# Values estimated by a neural network for materials that may not exist

Q: What does ML-HSE06 on a learned potential's paths give for Lu vacancy migration in rhombohedral Lu6TeO12 (R-3, No. 148) (ion charge: 3, path: the easiest)?
A: The diffusion energy barrier is 2.7 eV.

Q: What does ML-r²SCAN give for the (112) face of monoclinic Mg2Nb3AsPd4 (C2/m, No. 12)?
A: The electron work function is 4.3 eV.

Q: What does ML-r²SCAN+rVV10 give for the (001) face of monoclinic TaBiO4 (C2/c, No. 15)?
A: The γ_surf is 1.0 J m-2.

Task: estimate the ML-r²SCAN result for Ti4IrO8 (C2/m).
Answer: predicted energy band gap 0.0 eV

Task: estimate the ML-r²SCAN+rVV10 result for the CuAl2-structured Mo2B(101)/Sc(0001) interface (remark: this method failed a lab check).
Answer: reversible work per unit area to separate the interface into two free surfaces 4.2 J m-2

Q: What does ML-r²SCAN+rVV10 give for the (10-17) face of rhombohedral LuCsO2 (R-3m, No. 166)?
A: The γ_surf is 0.6 J m-2.

Q: What does ML-r²SCAN+rVV10 with HSE06 band edges give for the rock salt-structured KCl(001)/Pd(001) interface?
A: The Schottky barrier Φn is 2.8 eV.

Q: What does ML-r²SCAN+rVV10 give for tetragonal Zn2CdCaTe4 (I-42m, No. 121)?
A: The isotope-pure κph at T = 300 K, averaged over directions (BTE, r2SCAN) is 1.6 W m⁻¹ K⁻¹.